Learned estimates of DFT results for known or invented materials.

[ML-DFT (r2SCAN)] U₅Mn₃C₈ (P4/mbm): colour CIELAB (L*) = 74.7
[ML-DFT (r2SCAN)] Ac2La4PrY2N9 (P-3m1): colour CIELAB (L*) = 56.5
[ML-DFT (r2SCAN)] ScTiGePd6W2 (Pmc21): colour CIELAB (L*) = 78.5
[ML-DFT (r2SCAN)] Sr₂ZrN₂ (Immm): colour CIELAB (L*) = 57.0
[ML-DFT (r2SCAN)] Ca₂Ba₅Bi (Cmcm): colour CIELAB (L*) = 72.3
[ML-DFT (r2SCAN)] Lu₄Zn₃Ge (R3̄m): colour CIELAB (L*) = 78.1
[ML-DFT (r2SCAN)] FrHg3F9 (P6/mmm): colour CIELAB (L*) = 41.9
[ML-DFT (r2SCAN)] Ca₂NiCu₃ (Fmmm): colour CIELAB (L*) = 78.5
[ML-DFT (r2SCAN)] Sr₂Al₁₆Bi₆Pd₇ (Pm): colour CIELAB (L*) = 78.8
[ML-DFT (r2SCAN)] Pt₂GaTe (P6̄m2): colour CIELAB (L*) = 78.7
[ML-DFT (r2SCAN)] Ag₂RuTe₄ (P4̄m2): colour CIELAB (L*) = 73.1
[ML-DFT (r2SCAN)] Mg₃RuPt₂Sn₃ (P6̄2m): colour CIELAB (L*) = 76.1
[ML-DFT (r2SCAN)] Sr₂Pt₃ZnAl₄ (P4̄m2): colour CIELAB (L*) = 85.7
[ML-DFT (r2SCAN)] Sc₃Mg₂Hf (P4/mmm): colour CIELAB (L*) = 79.1
[ML-DFT (r2SCAN)] Tm4Zr8In2S19 (I4/mmm): colour CIELAB (L*) = 54.6
[ML-DFT (r2SCAN)] Ti₂GaSi₃ (Amm2): colour CIELAB (L*) = 76.5
[ML-r²SCAN+rVV10] La₂BeSnBi₃ (P4̄m2): colour CIELAB (L*) = 72.7
[ML-DFT (r2SCAN)] Ba₄YZn₅ (P6₃mc): colour CIELAB (L*) = 79.9
[ML-r²SCAN+rVV10] Y₆Ti₇Bi₂N₂ (C2/m): colour CIELAB (L*) = 74.4
[ML-DFT (r2SCAN)] SrIrSi₃ (I4mm): colour CIELAB (L*) = 78.7
[ML-DFT (r2SCAN)] Ni₅Ti₂Rh (I4/mcm): colour CIELAB (L*) = 84.2
[ML-DFT (r2SCAN)] ScZrFeAl₃ (P4̄2m): colour CIELAB (L*) = 77.1
[ML-r²SCAN+rVV10] Y₆Sb₃PS₂ (C2/m): colour CIELAB (L*) = 63.5
[ML-DFT (r2SCAN)] Sr₄MgGa (C2/c): colour CIELAB (L*) = 82.4